Estimates for ideal, clean interfaces

- tetragonal YSi₂(103) on top of CsCuO(110): estimated r2SCAN+rVV10 (remark: this method failed a lab check: work of separation) work of separation 0.35 J/m²
- Pb(001) on a N-terminated TaN(0001) (tungsten carbide structure) substrate: estimated r2SCAN+rVV10 (remark: this method has passed no lab check, and failed one on pairs that react) work of separation 1.55 J/m²
- TiSi₂(111) [Fddd] on top of WC(101̄0): estimated r2SCAN+rVV10 work of separation 2.91 J/m²
- NbB₂(0001) on top of ZrGe(001): estimated r2SCAN+rVV10 work of separation 3.96 J/m²
- NiSi(011) on top of LaNbO₄(110): estimated r2SCAN+rVV10 (remark: this method failed a lab check: work of separation) work of separation 1.15 J/m²
- Ni₂B(101) on top of Hf₃Ge₂(111): estimated r2SCAN+rVV10 work of separation 4.31 J/m²
- Ti₃Al(202̄1) on top of Au(110): estimated r2SCAN+rVV10 work of separation 3.82 J/m²
- PtSe₂(0001) on top of Sb(0001): estimated r2SCAN+rVV10 work of separation 0.36 J/m²
- Tm(0001) on top of HfS₃(001): estimated r2SCAN+rVV10 (remark: this method failed a lab check: work of separation) work of separation 2.84 J/m²
- Ti(101̄1) on top of FeRh(110): estimated r2SCAN+rVV10 work of separation 4.39 J/m²
- WSe₂(0001) on top of ThOS(001): estimated r2SCAN+rVV10 work of separation 0.31 J/m²
- Cs(100) on top of Au(100): estimated r2SCAN+rVV10 work of separation 1.32 J/m²
- CaBr₂(110) on top of SiO₂(101) [P4₁2₁2]: estimated r2SCAN+rVV10 work of separation 1.66 J/m²
- Cr₂AlC(0001) on top of Y₂BiO₂(001): estimated r2SCAN+rVV10 work of separation 2.86 J/m²
- Zr₅Te₆(112̄0) on top of Th(100): estimated r2SCAN+rVV10 work of separation 1.99 J/m²
- SrNbO₃(010) on top of hexagonal NbN(101̄0): estimated r2SCAN+rVV10 work of separation 2.54 J/m²
- CaO(100) on top of Ba₃SiO₅(001): estimated r2SCAN+rVV10 work of separation 0.63 J/m²
- Pt(111) on top of CoSn(202̄1): estimated r2SCAN+rVV10 work of separation 3.69 J/m²
- Y₃Ge₅(001) on top of LaPd₃(100): estimated r2SCAN+rVV10 work of separation 3.83 J/m²
- Ni(111) on a NiSi(011) (MnP structure) substrate: estimated r2SCAN+rVV10 (remark: this method has passed no lab check, and failed one on pairs that react) work of separation 3.9 J/m²
- LaCuO₃(101̄4) on top of BaO₂(001): estimated r2SCAN+rVV10 (remark: this method failed a lab check: work of separation) work of separation 0.81 J/m²
- Rh₂S₃(010) on top of ZnFe₂O₄(110): estimated r2SCAN+rVV10 work of separation 1.32 J/m²
- SrMg(111) on top of V(110): estimated r2SCAN+rVV10 work of separation 2.2 J/m²
- BaMoO₃(100) on top of NiAl(110): estimated r2SCAN+rVV10 work of separation 1.97 J/m²